Estimates, from a fitted model

# ML-estimated Debye temperature [kelvin]; ML-estimated thermal conductivity [W/(m K)]; ML-estimated point of fusion [K]; ML-estimated coefficient of thermal expansion [×10⁻⁶ K⁻¹]
La6Rb2Se17Si2Te is 203 0.52 1363 16.1
Lu2Al8Co is 441 34.7 1577 13.5
AgLaSb is 234 1.47 1624 15.2
NbO1.83Te0.17 is 446 2.48 1882 6.8
La2Fe5B4 is 431 8.4 1670 8.1
Cl14H2Se3 is 157 0.81 299 37.8
Y2Te3 is 207 1.69 1798 12.0
CaNi2Sb2 is 255 30.3 1412 16.2
Yb3.61CoMg1.39 is 167 1.11 813 19.0
Si0.7W0.3Te2 is 155 1.65 982 13.1
Y5Sn2.95Pd0.05 is 277 1.74 2183 12.5
Pb1.9Bi0.1Pd is 156 14.6 760 18.5
CsCuGeS3 [Cmcm] is 210 0.75 958 21.2
HfTaTiNbV is 224 14.3 1777 7.2
Na1.5Al0.98Si0.5Ga0.014 is 350 1.83 891 28.8
Co2CuMg3Se7 is 247 1.51 1177 11.7
NbS2Si is 384 15.4 1417 9.6
BeGaLu2Se6Tl is 198 0.84 1371 11.1
Ge6LuMo6 is 462 7.9 1891 8.5
Hg6K2Sb3 is 109 2.47 599 28.5
EuZn1.95As1.9N0.1 is 271 2.91 1470 13.1
Ca0.94Cu1.86Eu0.06P2 is 336 15.3 1421 15.6
KNbRu3Sb2 is 214 14.2 1491 16.0
Mn3Pd20O6 is 252 15.5 1370 12.3